Estimated by a model fitted to DFT

ML-predicted r2SCAN+rVV10 run on AlB2-type YSi2(10-10)/rhombohedral RbHoS2(11-20) interface (remark: this method failed a lab check: work of separation) finished: work of separation = 0.6 J/m²
ML-predicted r2SCAN+rVV10 run on CuZn(110) deposited on Ta-terminated Ta2AlC(0001) (remark: this method has passed no lab check, and failed one on pairs that react) finished: work of separation = 4 J/m²
ML-predicted r2SCAN+rVV10 run on tetragonal AgYTe2(100)/hexagonal MoSe2(0001) interface finished: work of separation = 0.2 J/m²
ML-predicted r2SCAN+rVV10 run on C2/m CoGe(110) on I4/mmm In(110) finished: work of separation = 2.2 J/m²
ML-predicted r2SCAN+rVV10 run on tetragonal TiH2(101)/hexagonal YGa2(11-20) interface finished: work of separation = 1.9 J/m²
ML-predicted r2SCAN+rVV10 run on monoclinic Gd3BiO3(001)/cubic CdF2(110) interface finished: work of separation = 1.7 J/m²
ML-predicted r2SCAN+rVV10 run on Pmmn TaNi3(010) on Pnnm CaCl2(010) (remark: this method failed a lab check: work of separation) finished: work of separation = 1 J/m²
ML-predicted r2SCAN+rVV10 run on orthorhombic Pt2Ge3(100)/hexagonal GaS(0001) interface (remark: this method failed a lab check: work of separation) finished: work of separation = 0.7 J/m²